ML estimates for real and hypothetical materials.

(001) orthorhombic RuIr2 surface [Cmcm, No. 63]
functional: an ML model of the study of adsorption in HSE06+D4 (starting from r2SCAN+rVV10's structures)
adsorption energy ΔE_O calculated with HSE06+D4: 0.4 eV

cubic ordered Ga0.25Al0.75Sb [P-43m, No. 215], zinc-on-gallium substitution
functional: ML-DD-RSH-CAM
remark: further charges may be stable
acceptor ionization energy (−/0): 0.0 eV

RuTa2O7F [Cmmm]
functional: ML-r2SCAN and HSE06
ion-clamped dielectric constant: 7.6

(0001) hexagonal RbGeClO6 surface [P6322, No. 182]
functional: ML-DFT (r2SCAN)
surface energy: 0.3 J m⁻²

orthorhombic ordered Sr1.5Ca0.5Sn [Ibam, No. 72], Sr_Ca–Ca_Sr double antisite, charge: 0
functional: ML-DFT (r2SCAN)
antisite pair formation energy (nearby sites): 0.1 eV

(10-17) hexagonal Ge5Rh2 surface [P63/mmc, No. 194]
functional: ML-DFT (r2SCAN)
surface energy: 0.9 J m⁻²

tetragonal KRbLaNbO5 [P4/nmm, No. 129], calcium-on-lanthanum substitution, optimal growth conditions for forming the defect
functional: ML-r2SCAN with HSE06 band edges
remark: further charges may be stable
E_form (E_F at midgap): 0.3 eV

ZrGe2(010) [Cmcm]/BaTiO3(100) [Amm2] contact
functional: ML-r2SCAN+rVV10 with HSE06 band edges
remark: this method failed a lab check
n-type Schottky barrier height: 0.3 eV

non-crystalline TeO2–Al2O3–Ta2O5 (78 mol% TeO2, 18.9 mol% Al2O3, 3 mol% Ta2O5)
functional: ML-r2SCAN+rVV10
remark: a learned potential made the glass
elastic modulus: 56 GPa

(001) monoclinic Ag5Au2Fe5(SO4)12 surface [P2/m, No. 10]
functional: ML-DFT (r2SCAN)
surface energy: 0.4 J m⁻²

Mg3(AsO4)2 [Cmce]
functional: ML-r2SCAN+U
remark: without LO-TO splitting
highest phonon wavenumber at q = 0 (without LO–TO splitting): 909 1/cm

Ca8InCr7F40 [P-1], (1-11) surface, from the bulk band edges
functional: ML-hybrid DFT (HSE06)
IP: 8.3 eV

rhombohedral ScRhF6 [R-3, No. 148], indium-on-fluorine substitution
functional: ML-hybrid DFT (HSE06)
remark: further charges may be stable
transition level ε(0/+) measured from the VBM: 2.5 eV

CrSb(10-10) [P63/mmc]/NaF(100) [Fm-3m] contact
functional: ML-r2SCAN+rVV10 with HSE06 band edges
remark: this method failed a lab check
n-type Schottky barrier height: 4.9 eV

tetragonal Zn2HgSnTe4 [I-42m, No. 121], tin-on-zinc antisite defect
functional: ML-r2SCAN+rVV10 with HSE06 band edges
remark: further charges may be stable
transition level ε(0/+) measured from the VBM: 0.3 eV

non-crystalline Si0.67Mg0.33O1.11N0.37
functional: ML-r2SCAN+rVV10
remark: a learned potential made the glass
mass density (ρ): 2.8 g/cc

orthorhombic Ca23NiHf4O32 [Cmmm, No. 65]
functional: ML-DFT (r2SCAN)
formation energy: -3.3 eV atom⁻¹

(210) cubic NbRe2 surface [Fd-3m, No. 227]
functional: ML-DFT (r2SCAN)
work function Φ: 4.4 eV

non-crystalline Ge46Si13Sb17Se21S3 (at.%)
functional: an ML model of a learned potential
mass density (ρ): 4.7 g/cc

monoclinic Rb2CuNbTe4 [C2, No. 5], tellurium-on-rubidium antisite defect
functional: ML-hybrid DFT (HSE06)
remark: further charges may be stable
transition level ε(0/+) measured from the VBM: 0.7 eV

MgGeAs2(001) [I-42d] deposited on CoF2(100) [P42/mnm]
functional: ML-r2SCAN+rVV10 with HSE06 band edges
valence band step from CoF2 to MgGeAs2: 2.2 eV

Sr5Si3/GaSb(110) Schottky junction
functional: ML-DFT (r2SCAN)
areal energy density of the interface: -0.6 J m⁻²

junction between AlSb and InSb0.125As0.875, coherently strained to (001)-oriented InAs
functional: ML-HSE06 with spin–orbit coupling
remark: this method failed a lab check
conduction band step from AlSb to InAs0.875Sb0.125: -1.4 eV

tetragonal PdSi2BP4 [I-42m, No. 121]
functional: ML-HSE06+D3
remark: without LO-TO splitting
highest phonon wavenumber at q = 0 (without LO–TO splitting): 641 1/cm